# Approximate values from a learned model for real and hypothetical materials

Compound, Space group, System, Theory, Result
BaB2P2, P21/c, at 300 K, ML-r²SCAN, percentage contribution of four-phonon processes to the scattering of heat-carrying phonons 4.59
Mg2V2O7, P21/c, -, ML-r²SCAN, Fröhlich α (electrons) 7.2
La5YAl13Cu17, P4mm, -, ML-r²SCAN, smallest principal plasma frequency 3.49 eV
PtGe3S2, Cmcm, -, ML-r²SCAN, elastic constant C66 28.5 GPa
TiCoZnSb2, Pm, -, ML-r2SCAN+rVV10, hyperbolic bandwidth 0.000 eV
Bi7Mg2Ga2, Imm2, -, ML-r²SCAN, "ε″ (interband, 0.75 eV) 64"
TiTa3, P4/mmm, -, ML-r²SCAN, "ε″ (interband, 3 eV) 14.9"
LaY2AlO6, P21, -, ML-r²SCAN, phonon free energy at 50 K 63.1 meV/atom